Within ML-r2SCAN, Sr₆HoBi(BO₃)₆ (R3̄) is found to have a Debye temperature Θ_D based on the mean phonon frequency ⟨ω⟩ of 864 K. Within ML-r2SCAN, Sr7Al3N2 (Cmmm) is found to have a Debye temperature Θ_D based on the mean phonon frequency ⟨ω⟩ of 296 K.